Estimates from a network trained on simulations for known or invented materials (not first-principles results)

ML-r2SCAN gives AsHK (#187) a r2SCAN gap without the coupling of 0.6 eV.
ML-r2SCAN+U gives BiF14Li2Mo2 (#15) a Curie Weiss temperature of 1 K.